Estimates for ideal, clean interfaces

| crystal | functional | remark | result |
|---|---|---|---|
| Fm-3m Pd(100)/P2₁/c MoO₂(010) stack | ML-estimated r2SCAN+rVV10 | - | work of separation per unit area 1.64 J m⁻² |
| Pm-3m MgAu(111)/P4/nmm BiOCl(001) stack | ML-estimated r2SCAN+rVV10 | this method failed a lab check: work of separation | work of separation per unit area 0.61 J m⁻² |
| Fm-3m TaC(100)/Pm-3m Pd₃Sn(110) stack | ML-estimated r2SCAN+rVV10 | - | work of separation per unit area 2.58 J m⁻² |
| Ir(001) on B-ended Mo2B(001) (CuAl2 structure) | ML-estimated r2SCAN+rVV10 | this method has passed no lab check, and failed one on pairs that react | interface separation energy 5.52 J m⁻² |
| P4₂/mnm MgF₂(101)/Pnma AlO₂H(100) stack | ML-estimated r2SCAN+rVV10 | - | work of separation per unit area 1.75 J m⁻² |
| Al3Sc(111) on ZrO2(001) (tetragonal zirconia structure) | ML-estimated r2SCAN+rVV10 | this method failed a lab check: a work of adhesion's change between two substrates | interface separation energy 1.31 J m⁻² |
| P4/nmm BiOBr(001) on I-4 ZnGa2Se4(100) | ML-estimated r2SCAN+rVV10 | - | work of separation per unit area 0.17 J m⁻² |
| Pa-3 PdAs₂(100)/I4/mcm Ba₃TiS₅(001) stack | ML-estimated r2SCAN+rVV10 | this method failed a lab check: work of separation | work of separation per unit area 1.01 J m⁻² |
| Fm-3m LaSe(100)/Fm-3m ZrO₂(110) stack | ML-estimated r2SCAN+rVV10 | this method failed a lab check: work of separation | work of separation per unit area 1.24 J m⁻² |
| Pn-3m Ag₂O(110)/Fd-3m Ag₂MoO₄(111) stack | ML-estimated r2SCAN+rVV10 | - | work of separation per unit area 1.01 J m⁻² |
| Pmn2₁ WTe₂(001)/Fm-3m ThGe(100) stack | ML-estimated r2SCAN+rVV10 | - | work of separation per unit area 0.76 J m⁻² |
| P6₃/mcm Zr₅Si₃(10-10)/P6/mmm YbSi₂(10-11) stack | ML-estimated r2SCAN+rVV10 | - | work of separation per unit area 2.75 J m⁻² |